# Learned estimates of DFT results for materials that may not exist

We ran ML-r²SCAN on Ba2ZnCdHg2F12 [P-1] (remark: without LO-TO splitting) and found that its highest zone-center phonon is 450 cm⁻¹.
We ran ML-r²SCAN on CrRh2Al8 [Immm] (remark: without LO-TO splitting) and found that its highest zone-center phonon is 436 cm⁻¹.
When MgBeSn2P4 [I-4] is calculated with ML-r²SCAN (remark: without LO-TO splitting), the highest zone-center phonon is 497 cm⁻¹.
We ran ML-r²SCAN0 on Ba2SrLaLuO6 [P21] (remark: without LO-TO splitting) and found that its highest zone-center phonon is 590 cm⁻¹.
We ran ML-r²SCAN on LaCoGe2 [Cmcm] (remark: without LO-TO splitting) and found that its highest zone-center phonon is 268 cm⁻¹.
We ran ML-r²SCAN on HgZn2O3 [Fdd2] (remark: without LO-TO splitting) and found that its highest zone-center phonon is 553 cm⁻¹.
When KBa6Na2Ga3O12 [P-1] is calculated with ML-r²SCAN (remark: without LO-TO splitting), the highest zone-center phonon is 664 cm⁻¹.
When Ti2VO4 [P4322] is calculated with ML-r²SCAN+U (remark: without LO-TO splitting), the highest zone-center phonon is 638 cm⁻¹.
When Na3RhF6 [P21/c] is calculated with ML-r²SCAN+U (remark: without LO-TO splitting), the highest zone-center phonon is 550 cm⁻¹.
We ran ML-r²SCAN on Li2IrF6 [P42/mnm] (remark: without LO-TO splitting) and found that its highest zone-center phonon is 653 cm⁻¹.
We ran ML-r²SCAN on AlTlAgSeS2 [Cc] (remark: without LO-TO splitting) and found that its highest zone-center phonon is 455 cm⁻¹.
We ran ML-r²SCANh on ordered Mg0.75Cd0.25O [Cmmm] (remark: without LO-TO splitting) and found that its highest zone-center phonon is 592 cm⁻¹.
We ran ML-r²SCAN on ZnSnOS [P-1] (remark: without LO-TO splitting) and found that its highest zone-center phonon is 553 cm⁻¹.
We ran ML-r²SCAN on InAg2 [Cmcm] (remark: without LO-TO splitting) and found that its highest zone-center phonon is 151 cm⁻¹.
We ran ML-r²SCAN on AcF3 [P-3c1] (remark: without LO-TO splitting) and found that its highest zone-center phonon is 399 cm⁻¹.
When K2Re3Cl9 [C2/m] is calculated with ML-r²SCAN (remark: without LO-TO splitting), the highest zone-center phonon is 365 cm⁻¹.
We ran ML-r²SCAN+U on CaMnFe11Ag2O20 [P4/nmm] (remark: without LO-TO splitting) and found that its highest zone-center phonon is 723 cm⁻¹.
We ran ML-r²SCAN on CuSb3P2Se2 [P-4m2] (remark: without LO-TO splitting) and found that its highest zone-center phonon is 309 cm⁻¹.
We ran ML-r²SCAN on ZnZrN2 [P3m1] (remark: without LO-TO splitting) and found that its highest zone-center phonon is 681 cm⁻¹.
When Y2SiO5 [I-4] is calculated with ML-HSE (remark: without LO-TO splitting), the highest zone-center phonon is 958 cm⁻¹.
We ran ML-r²SCAN+U on SrCaY2V3F16 [P-1] (remark: without LO-TO splitting) and found that its highest zone-center phonon is 532 cm⁻¹.
When Ba2LaSc2AlO8 [Pmc21] is calculated with ML-r²SCAN (remark: without LO-TO splitting), the highest zone-center phonon is 798 cm⁻¹.
When AgMgIrF6 [P-31c] is calculated with ML-r²SCAN (remark: without LO-TO splitting), the highest zone-center phonon is 559 cm⁻¹.
We ran ML-r²SCAN on Ca4Ga2O9 [P-3c1] (remark: without LO-TO splitting) and found that its highest zone-center phonon is 755 cm⁻¹.